Surrogate-model predictions

surrogate r2SCAN run on YOF (R-3m), interstitial S, q = +2, rhombohedral finished: migration barrier = 1.51 eV
surrogate r²SCAN run on GeO2 (P4_2/mnm, no. 136), interstitial vanadium diffusion, rutile, +3 charge state finished: migration barrier = 1 eV
ML-predicted r2SCAN run on ZnTe, -1 state of interstitial Au atoms, zinc-blende finished: long-range migration barrier = 0.78 eV
surrogate HSE06 run on β-Ga2O3, +5 state of Bi interstitial finished: migration barrier = 1.87 eV
surrogate r2SCAN run on ZnO (P63mc), +2 state of the Cu interstitial, wurtzite finished: migration barrier = 0.53 eV
ML-HSE06 run on BN (P63/mmc), Co migration by the interstitial mechanism, hexagonal, charge 0 finished: migration barrier = 0.09 eV
ML-predicted r2SCAN run on Au (Fm-3m), vacancy-mediated scandium diffusion, fcc, on Au's site, paired with a vacancy of Au finished: migration enthalpy = 0.84 eV
ML-estimated r2SCAN run on silicon, Li_Si + V_Si complex in the -1 charge state finished: long-range migration barrier = 1.6 eV
surrogate r2SCAN run on CaF2 (Fm-3m), interstitial Au diffusion, fluorite-type, charge -1 finished: hopping barrier for long-range diffusion = 0.98 eV
ML-predicted HSE06 run on AlAs, Ga(i) [+1], zinc-blende finished: migration energy = 1.22 eV
ML-estimated r2SCAN run on MgO (Fm-3m), C hopping via vacancies, rock-salt, on O's site, paired with a vacancy of O, charge +2 finished: migration barrier = 2.91 eV
ML-predicted HSE06 run on Al2O3 (C2/m), C interstitial in the +4 charge state, θ-phase finished: long-range migration barrier = 1.74 eV